Calculated results with some random noise added

When carbon on the oxygen site paired with carbon on the oxygen site in monoclinic HfO2 is calculated with approximate HSE06 (remark: a level of C_O–C_O may be missing), the binding energy of the complex formed via C_O(-1) + C_O(+1) → C_O–C_O(0) is 4.73 eV.
When substitutional N on the O sublattice beside Ge on the La site in hexagonal La2O3 in P-3m1 is calculated with approximate HSE06 (remark: some electrons of Ge_La–N_O(-4) may be the host's own), the binding energy (positive if they attract) (Ge_La(-3) + N_O(-1) → Ge_La–N_O(-4)) is 0.32 eV.
We ran approximate HSE06 on interstitial N adjacent to a single Bi atom replacing Si in diamond cubic Si in Fd-3m and found that its binding energy (positive if they attract) (between neutral defects) is 1.31 eV.
When the nearest-neighbour configuration of O at a site normally held by P and O substituting for P in zinc-blende InP in F-43m is calculated with approximate HSE06, the binding energy of the neutral pair is 1.07 eV.
When the 1NN complex of C substituting for N with O at a site normally held by N in hexagonal GaN is calculated with approximate HSE06, the pair binding energy at total charge 0 is 0.83 eV.
We ran approximate HSE06 on the Te vacancy and Cl at a site normally held by Te side by side in zinc-blende CdTe in F-43m (remark: the host may rearrange around Cl_Te–v_Te(+1)) and found that its binding energy associated with Cl_Te(+1) + v_Te(0) → Cl_Te–v_Te(+1) is 0.27 eV.
When Ga on Mg's site next to interstitial H in B1 MgO is calculated with approximate HSE06, the binding energy (attraction positive) for Ga_Mg(+1) + H_i(-1) → Ga_Mg–H_i(0) is 0.96 eV.
When the Zr_Al substitutional defect directly beside one Sc atom in place of a host Al atom in wurtzite AlN is calculated with approximate HSE06, the binding energy evaluated at the conduction band's bottom is 0.3 eV.
We ran approximate HSE06 on the C_N-Si_B pair in hexagonal BN (remark: C_N–Si_B(-2) may not be converged) and found that its binding energy evaluated at the conduction band's bottom is -0.1 eV.
We ran approximate HSE06 on the V_Si-Li_i complex in quartz (SiO2) in P3221 (remark: the host may rearrange around v_Si–Li_i(0)) and found that its binding energy with pair and constituents neutral is 5.88 eV.
When a nearest-neighbor pair of P replacing a Si atom and C on the Si site in β-Si3N4 is calculated with approximate HSE06, the defect-pair binding energy for C_Si(0) + P_Si(+1) → C_Si–P_Si(+1) is 0 eV.
When the F_O-Zn_Ga complex in β-Ga2O3 in C2/m is calculated with approximate HSE06, the binding energy of the complex formed via F_O(+1) + Zn_Ga(-1) → F_O–Zn_Ga(0) is 0.62 eV.
We ran approximate HSE06 on a vacancy of O next to interstitial H in orthorhombic Si2N2O (remark: the atom fills the vacancy) and found that its stabilization energy of the pair in v_O(0) + H_i(+1) → v_O–H_i(+1) is 0.54 eV.
When Y at a site normally held by Hf directly beside substitutional La on the Hf site in Hf0.5Zr0.5O2 in hafnia's polar orthorhombic form, with Hf and Zr in alternate (001) planes is calculated with approximate HSE06, the charge-conserving binding energy for La_Hf(-1) + Y_Hf(-1) → La_Hf–Y_Hf(-2) is -0.37 eV.
We ran approximate HSE06 on a complex of O at a site normally held by As and O occupying one As site at nearest-neighbour separation in zinc-blende AlAs in F-43m and found that its binding energy of the complex formed via O_As(+1) + O_As(+1) → O_As–O_As(+2) is -0.5 eV.
We ran approximate HSE06 on Ga on Sn's site next to In on Sn's site in rutile SnO2 in P42/mnm (remark: the host may rearrange around Ga_Sn–In_Sn(0)) and found that its neutral complex dissociation energy is 0.25 eV.
When the Na_Sn-V_Sn complex in α-SnO in P4/nmm is calculated with approximate HSE06, the charge-neutral pair binding energy is -0.03 eV.
We ran approximate HSE06 on Sn on C's site next to interstitial H in diamond (C) and found that its charge-neutral pair binding energy is -0.3 eV.
We ran approximate HSE06 on a nearest-neighbor pair of a V_Ga vacancy and Te in place of one As atom in zinc-blende GaAs in F-43m (remark: v_Ga can rearrange into a lower defect) and found that its binding energy at E_F = the valence band's top is 0.84 eV.
We ran approximate HSE06 on the Sr_La-H_i complex in rhombohedral perovskite LaAlO3 and found that its binding energy (positive if they attract) (Sr_La(0) + H_i(+1) → Sr_La–H_i(+1)) is 0.34 eV.
We ran approximate HSE06 on the Al_Zn-Sn_Zn complex in wurtzite ZnO and found that its binding energy (attraction positive) for Al_Zn(+1) + Sn_Zn(+2) → Al_Zn–Sn_Zn(+3) is -0.79 eV.
When the first-neighbour pair formed by Si on the In sublattice and an empty In lattice site in CuAu-I ordered InGaAs2 (an ordered alloy) is calculated with approximate HSE06 (remark: v_In can rearrange into a lower defect), the binding energy of the complex formed via Si_In(+1) + v_In(-2) + e⁻ → Si_In–v_In(-2) is 0.51 eV.
When an interstitial F atom and one Si atom in place of a host In atom side by side in bixbyite In2O3 is calculated with approximate HSE06 (remark: the host may rearrange around Si_In–F_i(+1); Si_In–F_i can rearrange into a lower defect; F_i can rearrange into a lower defect), the binding energy evaluated at mid-gap is 0.62 eV.
When a complex of Mg substituting for Al and N substituting for O in sapphire (Al2O3) is calculated with approximate HSE06, the binding energy of the complex formed via Mg_Al(0) + N_O(+3) → Mg_Al–N_O(+3) is 2.2 eV.
We ran approximate HSE06 on the nearest-neighbour pair of N substituting for Se and a single Al atom replacing Zn in zinc-blende ZnSe in F-43m and found that its binding energy in the neutral charge state is 3.62 eV.
When an empty Zn lattice site and one P atom in place of a host Te atom on neighbouring sites in zinc-blende ZnTe is calculated with approximate HSE06 (remark: P_Te–v_Zn can rearrange into a lower defect), the fixed-charge binding energy for P_Te(-1) + v_Zn(-1) → P_Te–v_Zn(-2) is -0.11 eV.
We ran approximate HSE06 on P occupying one Si site immediately neighbouring substitutional Sc on the Si site in 4H-SiC in P63mc and found that its charge-conserving binding energy for P_Si(+1) + Sc_Si(-1) → P_Si–Sc_Si(0) is 0.6 eV.
When the As_Si-F_i pair in zinc-blende SiGe (an ordered alloy) is calculated with approximate HSE06 (remark: As_Si–F_i(+2) can rearrange into a lower defect; F_i(+1) can rearrange into a lower defect; F_i can rearrange into a lower defect), the pair binding energy at total charge +2 is 0.09 eV.
When the La_Sr-La_Sr pair in tetragonal SrTiO3 in I4/mcm is calculated with approximate HSE06 (remark: sensitive to the host's soft mode; the perfect host can distort, which the reference lacks), the neutral-state association energy is -0.37 eV.
When Ge occupying one Zr site directly beside substitutional Sc on the Zr site in monoclinic ZrO2 is calculated with approximate HSE06, the binding energy for Ge_Zr(0) + Sc_Zr(-1) → Ge_Zr–Sc_Zr(-1) is -0.34 eV.
We ran approximate HSE06 on Cl on O's site next to Zn on Cu's site in cuprite Cu2O (remark: Cl_O–Zn_Cu(+2) is lower with its parts further apart) and found that its binding energy (positive if they attract) (Cl_O(+1) + Zn_Cu(+1) → Cl_O–Zn_Cu(+2)) is -0.46 eV.
When Al on the Ge sublattice with Al at a site normally held by Ge as its nearest neighbour in germanium is calculated with approximate HSE06, the pair binding energy for a Fermi level at mid-gap is -0.37 eV.